Estimated by a model fitted to DFT

| formula | system | theory | result |
|---|---|---|---|
| monoclinic HfO2 | complex of O in place of one Hf atom and substitutional Y on the Hf sublattice | ML-HSE06 | neutral complex dissociation energy 1.68 eV |
| 4H-SiC | nearest-neighbor pair of an extra, interstitial fluorine atom and an extra, interstitial copper atom | estimated HSE06 | binding energy (positive if they attract) (Cu_i(+1) + F_i(+1) → Cu_i–F_i(+2)) 0.08 eV |